Estimates, from a fitted model

# ML-estimated resistivity ρ [μΩ cm]; ML-estimated bulk modulus [GPa]; ML-estimated indentation hardness [GPa]
Sm0.99La0.01 (R-3m, no. 166) = 110, 37.5, 0.52
W2NbAlC2 = 120, 261, 6.4
ErAs2 (P4/nmm) = 120, 83, 4.55
NdAg4Ge2 = 63, 90, 2.72
SeFe3 = 220, 100, 4.26
PrAl2Fe2C = 140, 123, 8.1
Fe23N6 = 80, 151, 6.7
La2Al2Sn = 90, 63, 4.00
C2CeRu (Cc) = 140, 167, 11.0
Pt0.95Ag0.05 = 14, 280, 1.04
LuBiBa = 160, 37.3, 1.96
Ni9Si4Tb = 75, 177, 9.1
NbCdGe = 79, 120, 4.27
SmLi2B2 (I4/mmm, no. 139) = 42, 48.6, 4.14
Na1.44Rb0.36Mo6Se6 = 120, 38.1, 2.29